ML estimates for materials that may not exist (not simulated directly)

crystal & symmetry & case & functional & remark & result \\
\hline
HfTiGeS6 & P21212 & - & ML-HSE & - & predicted VBM–CBM gap 1.27 eV \\
cubic PbS (100) covered by cubic C (110) & - & - & ML-r2SCAN+rVV10 & this method failed a lab check & work of separation W_sep 1.16 J m-2 \\
SrO2 & I4/mmm & La on the Sr site (La_Sr) & an ML model of the study of a defect (r2SCAN, against HSE06's band edges) & further charges may be stable & defect formation energy (DFE) with EF at the center of the band gap, under defect-favoring growth conditions 0.32 eV \\
Sc3Ge2Se3 & I4/mmm & - & ML-r²SCAN & - & shear elastic modulus 53 GPa \\
KPrTe2 & R-3m & - & ML-GW (G0W0@r2SCAN) & 4f levels left out & predicted VBM–CBM gap 2.49 eV \\
non-crystalline ZrO2-TiO2-Al2O3 (21.2 mol% TiO2 and 5.8 mol% Al2O3, balance ZrO2) & - & - & ML-r²SCAN & a learned potential made the glass & ε(0) 22.9 \\
Ca6PtO8 & Fm-3m & Ca vacancy (V_Ca) diffusion, ion charge: 2, path: the easiest & ML-r2SCAN on a learned potential's paths & - & migration energy ΔEm 0.96 eV \\
CaAg3HfTa3O12 & R3c & (11-20) surface & ML-RPBE & - & DFT (RPBE) adsorption energy for O* 1.90 eV \\
interface between TaPd3 and AlGaAs2 (001) & - & - & ML-r2SCAN with HSE06 band edges & this method failed a lab check & n-type SBH 0.93 eV \\
CdAl10O16 & R3m & - & ML-r²SCAN & - & bulk modulus B 207 GPa \\
tetragonal TiAl3 (001)/cubic BAs (100) interface, fit 2 & - & - & ML-r2SCAN+rVV10 with HSE06 band edges & this method failed a lab check & n-type SBH 1.31 eV \\
GaTa on top of SiO2 & - & - & ML-r²SCAN & a learned potential made the glass & ideal work of separation with unrelaxed surfaces 0.35 J m-2 \\
bilayer Na2Hf(OH)6 & - & - & ML-r2SCAN+rVV10 & this method failed a lab check & ideal work of separation 0.456 J m-2 \\
NaPd2Pt2 & Amm2 & - & ML-r²SCAN & - & formation energy per atom -0.15 eV per atom \\
Mg2ScTi2Al12Ge4 & P42/mnm & - & ML-r²SCAN & - & shear elastic modulus 54 GPa \\
TaNi2Te3 & P21/m & - & ML-r²SCAN & - & bulk modulus B 27.5 GPa \\
Bi4Te3 & R-3m & (Bi_Te + Te_Bi) defect complex, charge: 0 & ML-r2SCAN+rVV10 & - & swap energy ΔE_swap for two nearby atoms 0.03 eV \\
Sn3O4 & P21/c & Mn on the Sn site (Mn_Sn) & an ML model of the study of a defect (r2SCAN+rVV10, against HSE06's band edges) & further charges may be stable & defect formation energy (DFE) with EF at the center of the band gap, under defect-favoring growth conditions 0.75 eV \\
K2Na(CO3)(HCO3)·2H2O & Pnma & - & ML-r2SCAN+rVV10 & - & conduction-band effective mass 0.68 m_0 \\
In3O2F5 & P1 & (001) surface & ML-r2SCAN+rVV10 & - & ionization potential (IP) 8.05 eV \\
Ni3Ge on AlGaN2(0001) & - & - & ML-r²SCAN & - & interfacial energy 1.74 J m-2 \\
ScKr2F7 & P4mm & F vacancy & ML-DD-RSH-CAM & further charges may be stable & transition level ε(+1/0) measured from the VBM 4.71 eV \\
Sn12Ge11TeO48 & R-3m & - & ML-B3LYP & - & ε∞ 4.06 \\
non-crystalline Te60S15Si13As12 & - & - & ML-r2SCAN+rVV10 & a learned potential made the glass & Young's modulus 17.2 GPa \\